Calculated results with some random noise added

At the approximate HSE06 level, the Zr_Hf substitutional defect as a nearest neighbour of Al occupying one Hf site in HfO2 in Pca21 (remark: the host may rearrange around Al_Hf(+1)) shows a binding energy (positive if they attract) (Al_Hf(+1) + Zr_Hf(0) → Al_Hf–Zr_Hf(+1)) of -0.13 eV.